Task: estimate the ML-r2SCAN+rVV10 result for Ti0.82Sn0.11W0.07O2.07 glass (remark: a learned potential made the glass).
Answer: energy of formation -3.1 eV per atom

Task: estimate the ML-r2SCAN+rVV10 result for Te0.42Sn0.32Si0.13Sb0.13 glass (remark: a learned potential made the glass).
Answer: energy of formation 0.0 eV per atom

Task: estimate the ML-r2SCAN+rVV10 result for Se0.38Si0.34Ge0.28 glass (remark: a learned potential made the glass).
Answer: energy of formation -0.1 eV per atom

Q: What does ML-r2SCAN+rVV10 give for amorphous La70Ta19C11 oxide (remark: a learned potential made the glass)?
A: The energy of formation is -3.5 eV per atom.